Estimated by a model fitted to DFT

1. rutile O2Sn (P4_2/mnm), N–N complex (N_{O}–N_{O}): estimated HSE06 Eb (positive if bound) for N_{O}⁰ + N_{O}⁰ ⇌ (N_{O}–N_{O})⁰ 0.32 eV
2. 4H-SiC (P63mc), Ga on C's site next to a vacancy of Si: surrogate HSE06 Eb (positive if bound) for Ga_{C}¹⁻ + V_{Si}¹⁻ ⇌ (Ga_{C}–V_{Si})²⁻ 2.43 eV
3. bixbyite In2O3, Br–F complex (Br_{O}–F_{i}): ML-HSE06 Eb (positive if bound) for Br_{O}³⁺ + F_{i}⁰ ⇌ (Br_{O}–F_{i})³⁺ 0.92 eV
4. monoclinic HfO2, Lu–C complex (Lu_{Hf}–C_{i}): ML-HSE06 Eb (positive if bound) for Lu_{Hf}¹⁻ + C_{i}⁴⁺ ⇌ (Lu_{Hf}–C_{i})³⁺ 1.21 eV
5. monoclinic GaInO4Zn (P2/m), Re–Co complex (Re_{In}–Co_{i}), alloy in an ordered configuration: ML-estimated HSE06 Eb (positive if bound) for neutral pair from neutral constituents 0.51 eV
6. monoclinic O2Zr (P2_1/c), I–Sr complex (I_{O}–Sr_{Zr}): ML-estimated HSE06 Eb (positive if bound) for I_{O}³⁺ + Sr_{Zr}⁰ + h⁺ ⇌ (I_{O}–Sr_{Zr})⁴⁺ 1.64 eV
7. zircon (O4SiZr), Ag–Ga complex (Ag_{Si}–Ga_{Si}): ML-HSE06 Eb (positive if bound) for p-type limit, EF = Ev 0.27 eV
8. AlN, Be–N complex (Be_{Al}–N_{i}): estimated HSE06 Eb (positive if bound) for Be_{Al}¹⁻ + N_{i}¹⁺ ⇌ (Be_{Al}–N_{i})⁰ 1.68 eV
9. monoclinic ordered Hf0.5Zr0.5O2 (Pc), Lu–H complex (Lu_{Zr}–H_{i}), alloy in an ordered configuration: ML-predicted HSE06 Eb (positive if bound) for Lu_{Zr}⁰ + H_{i}¹⁺ ⇌ (Lu_{Zr}–H_{i})¹⁺ 0.11 eV
10. wurtzite GaN (P63mc), interstitial N next to interstitial Ni: ML-estimated HSE06 Eb (positive if bound) for neutral pair from neutral constituents 0.95 eV
11. anatase (O2Ti), Co–H complex (Co_{i}–H_{i}): ML-estimated HSE06 Eb (positive if bound) for Co_{i}²⁺ + H_{i}¹⁺ ⇌ (Co_{i}–H_{i})³⁺ -0.18 eV
12. beta-N4Si3, Sr–Zr complex (Sr_{Si}–Zr_{Si}): ML-HSE06 Eb (positive if bound) for Sr_{Si}¹⁻ + Zr_{Si}⁰ ⇌ (Sr_{Si}–Zr_{Si})¹⁻ 0.43 eV
13. Si2N2O (Cmc21), W on Si's site next to interstitial H: estimated HSE06 Eb (positive if bound) for neutral pair from neutral constituents 1.93 eV
14. cubic C (Fd-3m), Au–Sn complex (Au_{C}–Sn_{C}): ML-estimated HSE06 Eb (positive if bound) for Au_{C}⁰ + Sn_{C}⁰ ⇌ (Au_{C}–Sn_{C})⁰ 2.8 eV
15. cubic Y2O3 (Ia-3), interstitial Cl next to interstitial O: estimated HSE06 Eb (positive if bound) for n-type limit, EF = Ec -0.16 eV
16. α-quartz SiO2 (P3221), C on Si's site next to Cd on Si's site: surrogate HSE06 Eb (positive if bound) for C_{Si}⁰ + Cd_{Si}¹⁻ ⇌ (C_{Si}–Cd_{Si})¹⁻ 1.24 eV
17. 2H-S2W (P6_3/mmc), Sr–H complex (Sr_{W}–H_{i}): ML-HSE06 Eb (positive if bound) for Sr_{W}¹⁻ + H_{i}¹⁺ ⇌ (Sr_{W}–H_{i})⁰ 1.34 eV
18. MgO, F–Sn complex (F_{O}–Sn_{Mg}): ML-predicted HSE06 Eb (positive if bound) for neutral pair from neutral constituents 1.25 eV
19. Si, Pd–O complex (Pd_{Si}–O_{i}): ML-HSE06 Eb (positive if bound) for Pd_{Si}¹⁺ + O_{i}⁰ ⇌ (Pd_{Si}–O_{i})¹⁺ 0.36 eV
20. cubic Sc2O3 (Ia-3), Al on Sc's site next to a vacancy of Sc: ML-HSE06 Eb (positive if bound) for Al_{Sc}⁰ + V_{Sc}³⁻ ⇌ (Al_{Sc}–V_{Sc})³⁻ 0.38 eV
21. Ge, Mn–Na complex (Mn_{i}–Na_{i}): ML-predicted HSE06 Eb (positive if bound) for Mn_{i}⁰ + Na_{i}¹⁺ + e⁻ ⇌ (Mn_{i}–Na_{i})⁰ 0.29 eV
22. β-Ga2O3, Hf–W complex (Hf_{Ga}–W_{Ga}): ML-estimated HSE06 Eb (positive if bound) for Hf_{Ga}¹⁺ + W_{Ga}²⁺ ⇌ (Hf_{Ga}–W_{Ga})³⁺ -0.67 eV
23. hexagonal La2O3, O–C complex (O_{La}–C_{i}): ML-estimated HSE06 Eb (positive if bound) for O_{La}³⁻ + C_{i}²⁻ ⇌ (O_{La}–C_{i})⁵⁻ 1.63 eV
24. zinc-blende InP (F-43m), Ag on In's site next to O on P's site: estimated HSE06 Eb (positive if bound) for Ag_{In}²⁻ + O_{P}¹⁺ ⇌ (Ag_{In}–O_{P})¹⁻ 1.26 eV